Estimated by a model fitted to DFT

## bulk 2H-MoS2, substitutional zinc on the molybdenum sublattice paired with an oxygen atom at an interstitial site
ML-estimated HSE06 results
pair binding energy at total charge -3: 0.01 eV

## 4H-SiC, first-neighbour pair formed by the Si-on-C substitution and one Pd atom in place of a host Si atom
ML-estimated HSE06 results
fixed-charge binding energy for Pd_Si(0) + Si_C(0) → Pd_Si–Si_C(0): 1.32 eV

## wurtzite GaN in P63mc, interstitial Ni next to interstitial vanadium (V, which isn't a vacancy)
surrogate HSE06 results
pair binding energy for (Ni_i–vanadium_i)[3+] from Ni_i[+] + vanadium_i[2+] (positive = bound): -0.26 eV

## 2H-WSe2 in P63/mmc, complex of Ta replacing a W atom and Ti replacing a W atom
ML-HSE06 results
remark: shallow levels aren't counted
energy of the -1/-2 transition above the valence band top: 0.65 eV

## ZrO2 in P42/nmc, Au migration by the interstitial mechanism, tetragonal, charge +3
ML-estimated r2SCAN results
migration barrier: 2.24 eV

## 2H-WS2 in P63/mmc, single In atom replacing W directly beside the K_i defect
estimated HSE06 results
remark: shallow levels aren't counted
(0/-1) level measured from the valence band maximum: 0.18 eV

## monoclinic HfO2 in P21/c, complex of a Zr atom occupying a Hf site and a H interstitial
ML-HSE06 results
remark: shallow levels aren't counted
transition level above valence band (+1/-1): 4 eV

## bixbyite In2O3 in Ia-3, Cu_In-N_i pair
estimated HSE06 results
binding energy (Fermi level at mid-gap): 2.6 eV

## β-Si3N4, Mg on Si's site next to Na on Si's site
surrogate HSE06 results
reaction energy gain for Mg_Si(-1) + Na_Si(0) → Mg_Si–Na_Si(-1): 1.27 eV

## zinc-blende GaP in F-43m, Mo replacing a Ga atom next to O replacing a P atom
ML-predicted HSE06 results
binding energy (positive if they attract) (Mo_Ga(0) + O_P(0) → Mo_Ga–O_P(0)): 1.18 eV

## BAs in F-43m, Ru atom at an interstitial site [0], zinc-blende
ML-predicted r2SCAN results
migration enthalpy: 1.5 eV

## cuprite Cu2O, La_Cu-Zr_Cu pair
ML-HSE06 results
energy lowering upon pairing, La_Cu(+2) + Zr_Cu(+1) → La_Cu–Zr_Cu(+3): -0.65 eV

## monoclinic Ga2O3, Ag on Ga's site next to Sr on Ga's site
ML-HSE06 results
neutral complex dissociation energy: 0.67 eV

## C in Fd-3m, Pt migration by the interstitial mechanism, diamond-cubic, charge +2
ML-estimated r2SCAN results
activation energy for migration: 3.58 eV

## CaF2 in Fm-3m, Zn_Ca-Co_i pair
estimated HSE06 results
binding energy (positive if they attract) (Zn_Ca(0) + Co_i(0) → Zn_Ca–Co_i(0)): 0.92 eV

## wurtzite AlN, C_N-W_Al complex
surrogate HSE06 results
E_B (neutral): 3.7 eV